Predictions of a model fitted to DFT for possibly hypothetical materials.

Crystal & Symmetry & Case & Functional & Remark & Result \\
\hline
1L TiS3 supported on NiSi2(111) & - & - & ML-r2SCAN+rVV10 with HSE06 band edges & this method failed a lab check & electron barrier 0.21 eV \\
Si25.6La7.3Zr1.7O65.5 glass & - & - & ML-r2SCAN with HSE06's shift & a learned potential made the glass; this method failed a lab check & estimated Tauc gap 6.29 eV \\
SiAsSe glass (atomic ratio Si:As:Se = 10:46:44) & - & - & an ML model of a learned potential & - & density 3.94 g/cm³ \\
tetragonal ScCuAs2(112) surface & P4/nmm & - & ML-PBEsol & - & surface energy 1.01 J/m² \\
InGaSb (31.25% In)/InAlSb (25% In) heterojunction on a (001) InP substrate & - & - & ML-HSE06+SOC & this method failed a lab check & hole barrier from the first layer into the second 0.37 eV \\
orthorhombic La11Rh4Zn9 & Cmmm & - & ML-r2SCAN & - & plasma frequency 2.49 eV \\
tetragonal NaZnP & P4/nmm & interstitial sodium (Na_i) & ML-HSE06 & further charges may be stable & transition level above valence band (+1/0) 1.80 eV \\
orthorhombic Sr2ScGaO5 & Ima2 & nitrogen substituting for oxygen (N_O) & ML-r2SCAN with HSE06 band edges & further charges may be stable & transition level above valence band (0/-1) 1.53 eV \\